- Y2Ge2O7 (space group P21/c), Al on Ge's site: ML-r²SCAN with HSE06 band edges (remark: further charges may be stable) (0/-) acceptor level above the valence band 1.4 eV